# Approximate values from a learned model for possibly hypothetical materials (not simulated directly)

1. BaO6Ru2 in P321: ML-DFT-HSE06 high-frequency dielectric constant 8.0
2. B(01-12)/ZnCN2(100) heterostructure: ML-r2SCAN+rVV10 with HSE06 band edges valence band offset E_v(B) − E_v(ZnCN2) 2.48 eV
3. Br8MgTl6 in Fm-3m: ML-r2SCAN+rVV10 estimated band gap 2.54 eV
4. lanthanum tantalate (LaTaO4) in Pnma, single La ↔ Ta site swap, charge: 0: ML-r2SCAN+U total energy change on exchanging the positions of two nearby atoms 3.52 eV
5. Cl2Hg3S2 in I213: ML-r2SCAN+rVV10 (remark: without LO-TO splitting) highest phonon wavenumber at q = 0 (without LO–TO splitting) 316 cm^-1
6. Al0.375Ga0.625As0.375P0.625/Al0.5Ga0.5As0.25P0.75 (substrate: GaAs(001)): ML-HSE06 with spin–orbit coupling (remark: this method failed a lab check) valence band offset E_v(Al0.375Ga0.625As0.375P0.625) − E_v(Al0.5Ga0.5As0.25P0.75) 0.12 eV
7. amorphous Al2O3 with a ReV overlayer: ML-DFT-r2SCAN (remark: a learned potential made the glass; this method failed a lab check) Φ_m,eff 4.03 eV
8. sodium thiophosphate (Na3PS4) in Pmn21, (110) facet, from the bulk band edges: ML-DFT-r2SCAN ionization energy 5.02 eV
9. amorphous La67Ta13Al12Ni8 oxide: ML-DFT-r2SCAN (remark: a learned potential made the glass) static dielectric constant ε_0 23.1
10. Ag2ZnTi3S8 in R-3m: ML-DFT-r2SCAN bulk elastic modulus 82 GPa
11. Rb2Te(111)/MoSe2(0001): ML-r2SCAN+rVV10 (remark: this method failed a lab check) work of interfacial separation 0.23 J m⁻²
12. F2K5O4Sb in Amm2: ML-DFT-r2SCAN hole effective mass m_p* 7.4 mₑ
13. B26N27Pd in P1, N monovacancy (V_N): ML-DD-RSH-CAM (remark: further charges may be stable) E(+/0) - E_VBM 2.16 eV
14. antimony sulfide (Sb2S3) in Cmc21, (110) facet: ML-r2SCAN+rVV10 ionization energy 5.77 eV
15. N2Sc3Ti in Amm2, (010) facet: ML-DFT-r2SCAN work function Φ 3.13 eV
16. melt-quenched amorphous zirconium tungsten oxide (W/(Zr+W) = 0.21): ML-r2SCAN+rVV10 (remark: a learned potential made the glass) volumetric mass density 5.78 g/cm³